ML-r²SCAN gives Zn2GeP2Te (#2) (temperature: 300) a mean lattice thermal conductivity with one isotope of each element at 300 K by the Boltzmann equation in r2SCAN of 14.4 W/(m K).